Surrogate-model predictions

According to ML-predicted r2SCAN, S_C + V_C complex [-2] in diamond has a hopping barrier for long-range diffusion of 7.5 eV.